A fitted model's guesses (not calculations):

[ML-DFT-r2SCAN] Sr2GaAg2NF15 [P-1]: vibrational contribution to the free energy at 298 K = 12 meV/atom
[ML-DFT-r2SCAN] BaOs2 [P6/mmm]: longitudinal wave velocity = 3.38 km s⁻¹
[ML-DFT-r2SCAN] LuNbO4 [P2/c]: combined IR intensity of all vibrational modes = 6462 km/mol
[ML-r2SCAN shifted to the HSE06 gap] Sr3TiGe2O9 [P-3m1]: direct optical absorption onset E_onset at 1 μm⁻¹ = 4.48 eV
[ML-r2SCAN shifted to the HSE06 gap] Sr2InAlO5 [Pnma]: RI (long-wavelength limit) = 1.82
[ML-DFT-r2SCAN] Li3AgO2 [Ibam]: Young's modulus = 118 GPa
[ML-DFT-r2SCAN] Al2RhNi5 [P4/mmm]: Young's modulus = 250 GPa
[ML-r2SCAN+rVV10 shifted to the HSE06 gap] RbH20C20N7O18 [Cm]: estimated E_onset − Eg = 0.057 eV
[ML-r2SCAN with HSE06 band edges] CaHfS3 [Pnma], I_S, at the chemical potential limit most favorable to the defect (remark: further charges may be stable): charge-state 0 formation energy (EF at the VB maximum) = 1.89 eV
[ML-DFT-r2SCAN] Fe3Ga4Ge3 [Im-3m]: Young's modulus = 136 GPa
[ML-r2SCAN + spin-orbit coupling] GeAgTbTe2Se [Cmcm]: VB spin-splitting coefficient α = 0.0000 eV Å
[ML-DFT-r2SCAN] Mg2Sr8Sn [C2/m]: perceptual lightness L* = 77.8